Estimated by a model fitted to DFT

Formula; Symmetry; System; Method; Remark; Result
wurtzite AlN; P63mc; C_N-In_Al complex; surrogate HSE06; shallow levels aren't counted; transition level above valence band (+3/+1) 0.48 eV
monoclinic HfO2; -; Nb at a Hf site paired with a Mn atom at an interstitial site; surrogate HSE06; shallow levels aren't counted; +5/+4 charge-state transition energy above the VBM 1.17 eV